# Estimates from a network trained on simulations for known or invented materials (not simulated directly)

formula, symmetry, functional, result
BiVAg6, P4/mmm, ML-DFT (r2SCAN), plasma energy 3.5 eV
NbVRh, "Imma, No. 74", ML-DFT (r2SCAN), plasma energy 3.5 eV
CaNb2Al4, "I4/mmm, No. 139", ML-DFT (r2SCAN), plasma energy 3.8 eV
CaBi4Pd12Au4, "P21/m, No. 11", ML-DFT (r2SCAN), plasma energy 3.3 eV
Hf3CoMn2Sn3, "P-62m, No. 189", ML-DFT (r2SCAN), plasma energy 2.5 eV
Hf3Sb8Te4Au2, "Pnma, No. 62", "ML-r²SCAN, from the Fermi surface", mean plasma frequency 2.0 eV
Sr2CaMn6Pd10, "Pnna, No. 52", ML-DFT (r2SCAN), plasma energy 2.6 eV
ScBi3IrPd5, "I4/mmm, No. 139", ML-DFT (r2SCAN), r2SCAN plasma frequency 4.1 eV
Li2V, "P63/mmc, No. 194", ML-DFT (r2SCAN), plasma energy 3.1 eV
Mn3Zn3Ni8MoAu, P21/m, "ML-r²SCAN, from the Fermi surface", mean plasma frequency 2.8 eV
TiTa2Ni6, "P6/mmm, No. 191", ML-DFT (r2SCAN), plasma energy 4.1 eV
Mg12In5Ga2, "C2/m, No. 12", ML-DFT (r2SCAN), plasma energy 4.9 eV
TaFe2Ga2, "I4/mmm, No. 139", ML-DFT (r2SCAN), plasma energy 3.9 eV
Sc3NbCu7Ni, "Pmm2, No. 25", ML-DFT (r2SCAN), plasma energy 3.3 eV
ZnPd6Al, "Cmmm, No. 65", ML-DFT (r2SCAN), plasma energy 4.8 eV
LaRuSi3, "P4/nmm, No. 129", ML-DFT (r2SCAN), plasma energy 4.1 eV
germanium monotelluride (GeTe), "I4/mcm, No. 140", ML-r²SCAN+rVV10, plasma energy 1.1 eV
ZrInS2, "P63/mmc, No. 194", ML-DFT (r2SCAN), plasma energy 3.5 eV
Cu5OF5, C2/m, ML-DFT (r2SCAN), plasma energy 1.1 eV
TlCdCu9Ni3B2Pt4, "I-42m, No. 121", ML-DFT (r2SCAN), plasma energy 3.6 eV
TiZrGeC, "P-6m2, No. 187", ML-DFT (r2SCAN), plasma energy 4.4 eV
Mg6Bi3Sb3Te6Pd14Rh2, "R-3m, No. 166", ML-DFT (r2SCAN), plasma energy 3.5 eV
Mg3Ni3Ru2O12, "R-3, No. 148", ML-DFT (r2SCAN), plasma energy 0.9 eV
Mn2Nb2CrSe9, "C2/m, No. 12", ML-r²SCAN+rVV10, plasma energy 1.5 eV
Sr2PdZn6, "P-3m1, No. 164", ML-DFT (r2SCAN), plasma energy 4.8 eV
Ti10InSb2P, "C2/m, No. 12", ML-DFT (r2SCAN), plasma energy 1.7 eV
BaSr3In3Ga9Au6, "P-62m, No. 189", ML-DFT (r2SCAN), plasma energy 4.0 eV
YPdCuGa2, I-4m2, ML-DFT (r2SCAN), plasma energy 6.0 eV
Ca12In4CuGe2N7, "Imm2, No. 44", ML-r²SCAN+rVV10, plasma energy 2.3 eV
Mg4Ir3, C2/c, ML-DFT (r2SCAN), plasma energy 3.2 eV
Sc4Sb2MoP4, "P-6m2, No. 187", ML-DFT (r2SCAN), plasma energy 2.5 eV
MoCr10B3, Fm-3m, ML-DFT (r2SCAN), plasma energy 1.7 eV